Values estimated by a neural network for real and hypothetical materials.

ML-r2SCAN meta-GGA run on Sc2Si4O11 [C2] finished: clamped-ion permittivity ε∞ computed with the r2SCAN functional = 3.06
ML-HSE06 hybrid DFT run on Sc2Y4Sr5O14 [Fddd] finished: ε_inf = 3.49
ML-r2SCAN meta-GGA run on CuNaTe [P4/nmm] finished: ε_inf = 7.50
ML-r²SCAN+rVV10 and HSE06 run on MnAsAlS4 [Cmce] finished: ε_inf = 7.47
ML-r2SCAN meta-GGA run on VPS3 [Pnnm] finished: clamped-ion permittivity ε∞ computed with the r2SCAN functional = 7.53
ML-r²SCAN and r²SCAN+rVV10 run on In2ZnTeO3 [P1] finished: ε_inf = 6.42
ML-HSE06 hybrid DFT run on CaBi2O4 [C2/m] finished: ε_inf = 4.59
ML-HSE06 hybrid DFT run on GaTeF5 [Pnma] finished: ε_inf = 2.53